# Approximate values from a learned model for known or invented materials

triclinic cadmium pyroarsenate (Cd2As2O7) [P-1, no. 2] was studied in ML-r²SCAN, where its static dielectric constant equals 10.
Within ML-r2SCAN+U and HSE06, rhombohedral Sc4CrCu5O10 [R-3, no. 148] is found to have a static dielectric constant of 11.
YCrNbO7 [P21/c] was studied in ML-r2SCAN and r2SCAN+rVV10, where its static dielectric constant equals 12.
rhombohedral KP(SO4)2 [R-3, no. 148] was studied in ML-r2SCAN+U and HSE06, where its static dielectric constant equals 7.
trigonal Mg2Ga2Se4S [P-3m1, no. 164] was studied in ML-r2SCAN and r2SCAN+rVV10, where its static dielectric constant equals 11.
Within ML-r²SCAN, monoclinic GaAs6Os2 [Cm, no. 8] is found to have a static dielectric constant of 28.
ZnInF5 [C2/c] was studied in ML-r2SCAN and HSE06, where its static dielectric constant equals 8.
Within ML-r²SCAN, CaLaSrTaO6 [Cm] is found to have a static dielectric constant of 31.
Within ML-r2SCAN and HSE06, RbTl(SiO3)2 [C2/c] is found to have a static dielectric constant of 8.
Within ML-r2SCAN+U and HSE06, Rb2BaCl5·H2O [Pnma] is found to have a static dielectric constant of 8.
Within ML-r2SCAN and PBEsol+U, MgZn2Ga2Se2S8 [P-1] is found to have a static dielectric constant of 10.
Within ML-r²SCAN, orthorhombic LaSc3N4 [Cmcm, no. 63] is found to have a static dielectric constant of 67.
Within ML-r²SCAN, rhombohedral TlSO3Cl [R-3m, no. 166] is found to have a static dielectric constant of 13.
Within ML-r2SCAN+U and HSE06, orthorhombic AgMnRuCl4 [Imma, no. 74] is found to have a static dielectric constant of 7.
Within ML-r2SCAN+U and HSE06, cubic strontium manganite is found to have a static dielectric constant of 84.
trigonal rubidium hexafluorozirconate (Rb2ZrF6) [P-3m1, no. 164] was studied in ML-r²SCAN, where its static dielectric constant equals 8.
triclinic Na5Ca3Sb2S10 [P1, no. 1] was studied in ML-r2SCAN+U, where its static dielectric constant equals 12.
Within ML-r2SCAN+U and HSE06, triclinic Fe4O3(PO4)2 [P-1, no. 2] is found to have a static dielectric constant of 14.
triclinic RbBaLaSi3O9 [P-1, no. 2] was studied in ML-r²SCAN, where its static dielectric constant equals 10.
Within ML-r2SCAN and HSE06, hexagonal La3FeGaTe7 [P63, no. 173] is found to have a static dielectric constant of 19.
Within ML-r2SCAN+rVV10 and HSE06, RbCeCdTe3 [Cmcm] is found to have a static dielectric constant of 11.
orthorhombic AgCoSnS4 [Imma, no. 74] was studied in ML-r²SCAN, where its static dielectric constant equals 14.
Within ML-r²SCAN, tetragonal BeSb2 [P43212, no. 96] is found to have a static dielectric constant of 13.
orthorhombic TaAl2V3Fe2O16 [Immm, no. 71] was studied in ML-r2SCAN+U, with HSE06's ε∞, where its static dielectric constant equals 19.
orthorhombic Ca3AlP3 [Cmce, no. 64] was studied in ML-r2SCAN and r2SCAN+rVV10, where its static dielectric constant equals 16.
orthorhombic Ca(NH3)2(KH4)2 [Pbcn, no. 60] was studied in ML-r2SCAN and r2SCAN+rVV10, where its static dielectric constant equals 7.
Within ML-r²SCAN, trigonal ThPo2 [P-3m1, no. 164] is found to have a static dielectric constant of 17.
Within ML-r2SCAN+U and HSE06, triclinic BiMn2SnO6 [P1, no. 1] is found to have a static dielectric constant of 24.
orthorhombic BaYCuSeS2 [Cmcm, no. 63] was studied in ML-r2SCAN+rVV10, where its static dielectric constant equals 14.
Within ML-r2SCAN+U and HSE06, orthorhombic thallium tetrachlorozincate (Tl2ZnCl4) [Pna21, no. 33] is found to have a static dielectric constant of 15.
Within ML-r2SCANh, BaPdWO6 [P312] is found to have a static dielectric constant of 15.
Within ML-r²SCAN, orthorhombic ordered Hf1.5Ti0.5ON2 [Ibca, no. 73] is found to have a static dielectric constant of 54.